At the ML-r2SCAN+rVV10 level, SrCa3Hf4O12 in Pm shows an estimated energy gap of 4.9 eV. At the ML-PBEsol level, orthorhombic GaSiSb2O4 in Amm2, No. 38 shows an enthalpy of formation of -1.7 eV per atom. At the ML-r2SCAN+rVV10 level, triclinic C8H5NiN7O2 in P-1, No. 2 shows a hole eff. mass of 7 m0. According to ML-r2SCAN+rVV10, amorphous Te55Mo29Ba16 oxynitride with 13% N (remark: a learned potential made the glass) has an elastic modulus (E) of 41 GPa. According to ML-r2SCAN, La3Al2Sn4 in C2/m has an intraband plasma frequency of 2.9 eV. At the ML-r2SCAN level, the Pd(Au) alloy at 550 K shows an intergranular segregation free energy of -0.2 eV. At the ML-r2SCAN+U level, CaMg3VO5 in Pmn21 shows an enthalpy of formation of -2.9 eV per atom. According to ML-r2SCAN, rhombohedral Li2ZnCdP2 in R-3m, No. 166 (temperature: 300) has a direction-averaged phonon thermal conductivity of the isotopically pure crystal at 300 K from the Boltzmann transport equation with r2SCAN of 2.3 W/m-K. According to ML-r2SCAN+rVV10, amorphous (Li2O)0.267(SiO2)0.519(B2O3)0.215 (remark: a learned potential made the glass) has a formation energy E_f of -2.7 eV per atom. At the ML-r2SCAN level, IrSn in contact with c-BN(001) shows a specific interfacial energy of 4.6 J m-2. According to ML-r2SCAN+U and HSE06, CuNi2O3 in P63/mmc has an εs of 11. According to an ML model of a learned potential, amorphous 29.9Al$_{2}$O$_{3}$–54.5SiO$_{2}$–15.6SrO (mol%) has a density (d) of 2.8 g/cm³.